Values estimated by a neural network for materials that may not exist.

[ML-HSE06 + SOC] In0.625Ga0.375As0.4375P0.5625/AlSb heterojunction (substrate: GaSb(001)) (remark: this method failed a lab check): electron barrier from the first layer into the second = 1.13 eV
[ML-HSE06 + SOC] GaAs/In0.8125Ga0.1875As0.4375Sb0.5625 on GaAs0.5625Sb0.4375(001) (remark: this method failed a lab check): electron barrier from the first layer into the second = -0.03 eV